Machine-learning estimates, not calculations

crystal	symmetry	case	method	remark	E_c − ε(-1/-2) [eV]
monoclinic HfO2	P21/c	I on O's site next to Mn on Hf's site	ML-HSE06 hybrid DFT	shallow levels aren't counted	1.11